A fitted model's guesses

| formula | theory | interface energy per unit area [J/m²] |
|---|---|---|
| V$_3$Si/4H-SiC (0001) interface | ML-r2SCAN | 2.05 |
| ErSi/Ga$_2$AsP (110) interface | ML-r2SCAN | -0.41 |